Machine-learning estimates for possibly hypothetical materials:

ML-r²SCAN predicts that the (001) surface of AuSnBi2 in P4/nmm has a work function Φ of 4.1 eV.

an ML model of the study of adsorption in HSE06 (starting from r2SCAN's structures) gives a (101̄1) slab of Ge6 O1 Ti2 V7 in No. 160 an E_ads(O) from HSE06 of -1.9 eV.